Crystal & Symmetry & System & Method & Remark & Result \\
\hline
PuMn$_3$PbS$_6$ & No. 62 & (001) facet & ML-r2SCAN & - & ionization potential 4.98 eV \\
tetragonal Bi$_2$OS$_2$(001)/trigonal MgO$_2$H$_2$(0001) interface & - & - & ML-r2SCAN+rVV10 with HSE06 band edges & - & valence offset (film less substrate) 0.38 eV \\
K2Rb2SnGeSe6 & P21/m & - & ML-r2SCAN+rVV10 & - & hole mass 2.36 m_e \\
hexagonal WS$_2$(0001)/cubic SrSe(100) interface & - & - & ML-r2SCAN+rVV10 with HSE06 band edges & - & valence offset (film less substrate) -0.34 eV \\
Al$_2$Au$_4$O$_{15}$ & No. 2 & - & ML-r2SCAN+rVV10 & - & formation energy -0.58 eV/atom \\
Re in the Cu matrix (T = 450 K) & - & - & ML-r2SCAN & - & free energy of segregation to grain boundaries -0.27 eV \\
BiVO$_3$F & No. 14 & - & ML-r2SCAN & - & hole mass 15.3 m_e \\
TiN(001) deposited on Pd-terminated PdCoO$_2$(0001) & - & - & ML-r2SCAN+rVV10 & this method failed a lab check & work of separation 3.55 J/m² \\
Ag$_3$Au$_7$Al$_2$ & No. 2 & - & ML-r2SCAN & - & shear modulus 24.6 GPa \\
film of ZrC on Si(100), with segregated Ga & - & - & ML-r2SCAN & - & interface energy 1.00 J/m² \\
Cu$_4$Si$_3$Sn$_3$I$_2$O$_{10}$ & No. 63 & - & ML-HSE06 & - & estimated band gap 2.55 eV \\
Si$_{1-x}$Ge$_x$ (x = 0.8125)/Si$_{1-x}$Ge$_x$ (x = 0.15625) interface on Si$_{0.75}$Ge$_{0.25}$(001) & - & - & ML-HSE06+SOC & this method failed a lab check & hole barrier from the first layer into the second 0.65 eV \\
film of Au$_2$Ga on SiGe(100) & - & - & ML-r2SCAN with HSE06 band edges & this method failed a lab check & electron barrier 0.84 eV \\
MgNiAl4 & Pmma & - & ML-r2SCAN & - & shear modulus 55 GPa \\
Co$_4$IrAu$_3$ & No. 12 & - & ML-r2SCAN & - & plasma frequency 5.21 eV \\
BiRhS & No. 198 & Li interstitial & ML-HSE06 & further charges may be stable & transition level above valence band (+1/0) 0.90 eV \\
P-3m1 MgAl2C2(10-11) on Fm-3m HoS(100) & - & - & ML-r2SCAN+rVV10 & this method failed a lab check & work of separation 1.09 J/m² \\
LaSiAs3 & Pna21 & - & ML-r2SCAN & without LO-TO splitting & highest zone-center phonon 426 cm-1 \\
PbBa$_3$ & No. 229 & - & ML-r2SCAN+rVV10 & - & plasma frequency 1.74 eV \\
LiTlRhMo2O3(AsO4)3 & P21/m & - & ML-r2SCAN+U & - & bulk modulus 68 GPa \\
Sr$_2$PO$_3$N & No. 62 & substitutional C on the N site, under the most favorable growth conditions for the defect & ML-r2SCAN with HSE06 band edges & further charges may be stable & formation energy with Fermi level in mid gap 2.56 eV \\
amorphous As29Si10Hf61 & - & - & ML-r2SCAN & a learned potential made the glass & static dielectric constant 18.1 \\
Ca$_2$Ac$_3$Sb(AsO$_4$)$_6$ & No. 9 & - & ML-r2SCAN+U & - & formation energy -2.35 eV/atom \\
Mg2Ta3ZnCu3Te12 & P21/c & - & ML-r2SCAN & - & electronic permittivity by r2SCAN 9.7 \\